1. LaNiAuRuO6 in P2_1: ML-r2SCAN+U predicted direct band gap 0.68 eV